BiCd7TlMgSe10 (space group F-43m, No. 216), Fe_Mg; ML-r2SCAN+rVV10 with HSE06 band edges (remark: further charges may be stable); transition level above valence band (0/-1) 1.21 eV
InMg2AgTe4 (space group I-42m, No. 121), Cr_Mg; ML-r2SCAN+rVV10 with HSE06 band edges (remark: further charges may be stable); transition level above valence band (0/-1) 1.58 eV
HgK2NF9 (space group P-1, No. 2), V_F; ML-r2SCAN with HSE06 band edges (remark: further charges may be stable); transition level above valence band (0/-1) 3.23 eV
InBiO3 (space group Pna21, No. 33), Cr_In; ML-r2SCAN with HSE06 band edges (remark: further charges may be stable); transition level above valence band (0/-1) 2.99 eV
Ba2BiInSe5 (space group Cmc21), Cr on In's site; ML-DD-RSH-CAM (remark: further charges may be stable); transition level above valence band (0/-1) 0.80 eV
Ba3HfF10 (space group Cmcm), Al on Hf's site; ML-r2SCAN with HSE06 band edges (remark: further charges may be stable); transition level above valence band (0/-1) 3.29 eV
MgCuAgSiS4 (space group Pc, No. 7), V_Si; ML-HSE06 (remark: further charges may be stable); transition level above valence band (0/-1) 1.21 eV
NbRhRa2O6 (space group Fm-3m, No. 225), N_O; ML-HSE06 (remark: further charges may be stable); transition level above valence band (0/-1) 1.38 eV